- rhombohedral Ba$_2$Pt$_6$SiAs [R-3m, no. 166]: ML-r2SCAN meta-GGA unscreened plasma energy of free electrons 3.44 eV